The numbers that follow are not calculations or measurements: all are machine-learned estimates of what the specified method would give. Some random noise has been added.

For B at a site normally held by Si where YRh2 (relaxed from COD 1537870) meets Si(001) (remark: an idealized interface), the segregation energy (final minus initial energy as the dopant leaves the semiconductor interior for the best interface site) expected from ML-predicted r2SCAN is -0.6 eV.
In ML-predicted r2SCAN+rVV10, the relaxed separation energy per unit area associated with the Sc(0001)/spinel-type MgAl2O4(001) junction incorporating F impurities at 7.7e14 cm⁻² (remark: this method failed a lab check: a work of adhesion's change between two substrates) is 0.24 J/m².
At the ML-predicted HSE06 level, the binding energy (drop in energy from two distant neutral defects to one neutral pair) for a pair of adjacent defects in SiGe, ordered as zinc blende (the real alloy is random) comprising an empty Ge lattice site and Li substituting for Si is about 1.7 eV.
Property: work of separation (relaxed, with the impurity staying on whichever surface gives the lower energy); system: Sb(0001) in contact with Ni2Si(100) (Co2Si structure) across an interface containing an amount of N equivalent to 1.38 ML (remark: not checked against measurements); ML-predicted r2SCAN value: about 0.2 J/m2.
At the ML-predicted r2SCAN level, the segregation energy (negative when the best interface site is more stable than a site inside the semiconductor) for Sn occupying one Si site located at the SiGe(001)/Tl (hcp) boundary (remark: an idealized interface) is -0.2 eV.
Using ML-predicted r2SCAN, we find that the segregation energy (best interface site versus semiconductor bulk, negative values favour pile-up) for Cr at an interstitial site at the buried interface of HfIr3-covered Si(001) (remark: an idealized interface) is about -1.0 eV.
Next is H substituting for O next to Pd at an interstitial site in tetragonal SrTiO3, where ML-predicted HSE06 puts the pair dissociation energy (energy needed to split the neutral pair into isolated neutral defects) at about 3.0 eV.
Method: ML-predicted r2SCAN; property: solute segregation energy (energy with the dopant at its preferred interface site less that with it in the semiconductor); structure: substitutional S on the Si site at the Si(110) face beneath a layer of TaB2 (remark: an idealized interface); value: -3.5 eV.
Q: What is the ML-predicted HSE06 binding energy of the added interstitial for one O atom in an interstitial position attached to the vacancy-dopant cluster Be4V in germanium (remark: all defects neutral)? A: 3.95 eV.
For the dopant segregation energy for Cu at an interstitial site at the junction of ZrMo2 and Si(111) (remark: an idealized interface), the ML-predicted r2SCAN value is -1.19 eV.
Within the ML-predicted HSE06 approximation, the sequential binding energy (energy with which the preformed neutral cluster holds one further neutral interstitial) for the complex formed when an extra Pd atom between lattice sites joins a monovacancy with two Bi substituted in its first shell in Ge (Fd-3m) takes the value 1.6 eV.
As for Cr(110) on rock salt-type NaF(001) with 8.0 Mn atoms per square nanometre trapped beneath the film (remark: not checked against measurements), the relaxed separation work (lower of the values for leaving the impurity on the film or on the substrate) with ML-predicted r2SCAN comes out at 0.7 J/m².
Q: What is the ML-predicted HSE06 neutral-pair binding energy for one Zr atom in an interstitial position adjacent to H at a site normally held by O in cuprite Cu2O? A: about 0.6 eV.
Next is a defect pair in monolayer MoSe2 with Nb at a site normally held by Mo next to the V_Mo defect, where ML-predicted HSE06 puts the pairing energy (isolated neutral defects minus neutral pair, positive if bound) at 0.6 eV.
